Neural-network predictions for real and hypothetical materials (not calculations):

We ran ML-r2SCAN on orthorhombic Ca2SrO3 (Immm) (at 300 K) and found that its polycrystalline lattice thermal conductivity (100 nm grain size) is 5.4 W/(m K).

We ran ML-r2SCAN on Zr4RhIr (Cmmm) and found that its interband ε_2 averaged over 800–2500 nm is 41.9.

We ran ML-r2SCAN on monoclinic Mg2WCrC3 (Cm) and found that its B is 140 GPa.

We ran ML-r2SCAN on monoclinic DyLu3V5O15 (Cm) and found that its average phonon frequency is 357 cm-1.